Within ML-r2SCAN with HSE06 band edges, a Ni dopant on a Zn site (Ni_Zn) in Zn₂VN₃ [#36] (remark: further charges may be stable) is found to have an ε(1+/0) − Ev of 0.87 eV.

Within ML-DD-RSH-CAM, a missing N atom (VN) in C₅HN₇ [#14] (remark: further charges may be stable) is found to have an ε(1+/0) − Ev of 1.92 eV.

Zr on Er's site in ErMoO4F [P21/c] was studied in ML-HSE (remark: further charges may be stable; 4f levels left out), where its ε(1+/0) − Ev equals 4.06 eV.

Within ML-HSE, a Cr dopant on a Ge site (CrGe) in Ca₄GeP₄ [#137] (remark: further charges may be stable) is found to have an ε(1+/0) − Ev of 0.11 eV.

A W dopant on a Nb site (WNb) in monoclinic SrNb₂O₆ was studied in ML-DD-RSH-CAM (remark: further charges may be stable), where its ε(1+/0) − Ev equals 4.61 eV.

A Sb dopant on a S site (SbS) in SiS₂ [#14] was studied in ML-HSE (remark: further charges may be stable), where its ε(1+/0) − Ev equals 1.31 eV.

A missing S atom (VS) in Sr₂ScAlS₅ [#36] was studied in ML-DD-RSH-CAM (remark: further charges may be stable), where its ε(1+/0) − Ev equals 3.42 eV.

Within ML-HSE, a F dopant on an O site (FO) in Lu₂WO₆ [#19] (remark: further charges may be stable) is found to have an ε(1+/0) − Ev of 3.99 eV.

A Sr dopant on an Ag site (Sr_Ag) in AgMgVO₄ [#62] was studied in ML-r2SCAN with HSE06 band edges (remark: further charges may be stable), where its ε(1+/0) − Ev equals 2.84 eV.

Within ML-r2SCAN with HSE06 band edges, a Mn dopant on a Zr site (MnZr) in BaZrN₂ [#129] (remark: further charges may be stable) is found to have an ε(1+/0) − Ev of 0.84 eV.

Within ML-HSE, an interstitial H atom (Hᵢ) in CaNd₆As₄O₂₀ [#2] (remark: further charges may be stable; 4f levels left out) is found to have an ε(1+/0) − Ev of 3.87 eV.

Antisite S on the Cd sublattice (SCd) in Fr₆ZnCd₅S₉ [#15] was studied in ML-HSE (remark: further charges may be stable), where its ε(1+/0) − Ev equals 0.70 eV.